* KLaSe4 [P4/nbm]: ML-r²SCAN+rVV10 predicted band gap 0.99 eV
* BaCrBN [P4/nmm]: ML-r2SCAN predicted band gap 0.00 eV
* Zr6Fe4Mo3W3 [R-3]: ML-r2SCAN predicted band gap 0.00 eV
* TbTa5In6 [Immm]: ML-PBEsol (remark: 4f levels left out) predicted band gap 0.00 eV
* CaHf7Ta8O28 [C2]: ML-r²SCANh predicted band gap 1.56 eV
* BaSr2Er2SeO9 [C2]: ML-r²SCAN+rVV10 (remark: 4f levels left out) predicted band gap 3.07 eV
* La6Mg2Ga9Sn5Pd14 [P-4m2]: ML-r2SCAN predicted band gap 0.00 eV
* C6H6IClCsNO3S [P2_1/c]: ML-r²SCAN+rVV10 predicted band gap 3.54 eV